Mg-Zn-Ag compound Mg3Zn12Ag (space group P-4m2)
functional: ML-PBEsol
resistivity ρ at 300 K: 8.0 μΩ·cm

SrLa4Te5 (space group I4/mmm)
functional: ML-r²SCAN+rVV10
predicted VBM–CBM gap: 0.00 eV

Ni(001) on Ta2O5(111) (B-type pentoxide structure)
functional: ML-r²SCAN+rVV10 with HSE06 band edges
barrier height Φ_Bn: 1.11 eV

weberite-type TaY3O7 (space group C222_1), F on the O site
functional: ML-r²SCAN with HSE06 band edges
remark: further charges may be stable
(+/0) level relative to the valence band maximum: 4.07 eV

ordered Ba0.4Sr0.6LaAg2F8(110) surface (space group P4/nmm)
functional: ML-r2SCAN
E_vac − E_F: 5.95 eV

BiIn2Se4 (space group P4/nnc), interstitial H
functional: ML-DD-RSH-CAM
remark: further charges may be stable
(+/0) level relative to the valence band maximum: 1.61 eV

C-type lutetium(III) oxide, neutral Lu vacancy, Lu-rich
functional: ML-r2SCAN
formation energy: 14.05 eV

FrAlB4H16 (space group Fddd)
functional: ML-HSE06
high-frequency dielectric constant: 2.33

ZrO2 with a crystalline MoIrC2 metal gate
functional: ML-r2SCAN
remark: a learned potential made the glass; this method failed a lab check
effective work function of the metal on the dielectric: 4.38 eV

film of cubic PtP2(100) on hexagonal MoTe2(0001), lattice match 2
functional: ML-r²SCAN+rVV10 with HSE06 band edges
barrier height for holes going from PtP2 to MoTe2: -0.38 eV

In0.3125Al0.6875As0.3125P0.6875/Al0.625Ga0.375P on GaAs0.25P0.75(110)
functional: ML-HSE06 + SOC
remark: this method failed a lab check
barrier height for electrons going from In0.3125Al0.6875As0.3125P0.6875 to Al0.625Ga0.375P: 0.26 eV

In0.3125Al0.6875As0.3125Sb0.6875/InAlAs (In content 25%) heterojunction grown on GaAs0.375Sb0.625(001)
functional: ML-HSE06 + SOC
remark: this method failed a lab check
barrier height for electrons going from In0.3125Al0.6875As0.3125Sb0.6875 to In0.25Al0.75As: -0.26 eV

magnesium nickel oxide (Mg2NiO3) (space group Immm)
functional: ML-HSE06
high-frequency dielectric constant: 3.54

lanthanum gold aluminum telluride (La2AuAlTe5) (space group Cmc2_1)
functional: ML-HSE06
predicted VBM–CBM gap: 0.91 eV

crystalline MoTaN2 on amorphous ZrO2 with 2 O/nm² between them
functional: ML-r2SCAN
remark: a learned potential made the glass
W_sep (unrelaxed): 3.72 J/m2

Mn3TiLuSi2B6 (space group P2/m)
functional: ML-r2SCAN
ΔE_f: -0.59 eV atom⁻¹